Surrogate-model predictions

Pm-3m HfIr3(111) on Fd-3m LiZn(111) by estimated r²SCAN+rVV10 -> work of separation 2.91 J/m²
tetragonal MoO2(100) on top of orthorhombic CuSe2(010) by estimated r²SCAN+rVV10 -> work of separation 0.77 J/m²